Approximate values: calculated results with some random noise added.

As for a defect pair of a substitutional Be impurity and a C interstitial in diamond (carbon) (remark: Be_C–C_i(+2) has rearranged away from the named sites; Be_C–C_i(0) has rearranged away from the named sites), the (+2/0) defect level above the top of the valence band with approximate HSE06 comes out at about 3.0 eV.
Note on a defect pair of a F-for-O substitution and an Y-for-Zr substitution in HZO (HfZrO₄) (Pc, an ordered alloy): pair binding energy for neutral defects (energy cost of separating the pair) with approximate HSE06 is 5.3 eV.
The approximate r2SCAN (Ansatz, on VASP's structure, spin orbit: False) prediction for the segregation energy with respect to a bulk site of wide sample 1 of the contact of amorphous Ti₀.₅₀Si₀.₅₀ on silicon with Si replaced by Sb at plane 5, site 8 (4 Si neighbours) is about -0.3 eV.
If approximate r²SCAN is used for Zn migration by the vacancy mechanism in La2O3 (P-3m1, hexagonal, on La's site, paired with a vacancy of La, charge -4) (remark: The guest and the vacancy have formal charges of one sign, so they may repel, and be kept together only by the definition), the resulting migration energy in the (0 0 1) plane is about 1.4 eV.
Approximate r2SCAN+rVV10 with HSE06 band edges predicts the CBM of La₂Zr₂O₇ relative to Sb₂S₃ for a La₂Zr₂O₇(110) [Fd3̄m]/Sb₂S₃(100) [Pnma] stack to be 1.68 eV.
[approximate PBE0] The pair binding energy for (Zr(Sc)-Zr(Sc))⁻¹ formed from Zr(Sc)⁻¹ + Zr(Sc)⁰ (energy cost of separating the pair) for a defect pair of a Zr-for-Sc substitution and a Zr-for-Sc substitution in cubic scandium oxide (Ia3̄) is about 0.32 eV.
